Surrogate-model predictions

monoclinic HfO2 (P21/c), first-neighbour pair formed by a single N atom replacing O and the N_i defect by ML-HSE06 (remark: shallow levels aren't counted) -> transition level above valence band (+2/+1) 2.11 eV
4H-SiC, single N interstitial and a single F interstitial side by side by ML-estimated HSE06 (remark: shallow levels aren't counted) -> +1/0 level below the conduction band minimum 2.22 eV